Machine-learning estimates, not calculations

formula	system	method	remark	transition level above valence band (+1/0) [eV]
monoclinic HfO2	F_i defect next to substitutional Nb on the Hf site	ML-HSE06	shallow levels aren't counted	0.9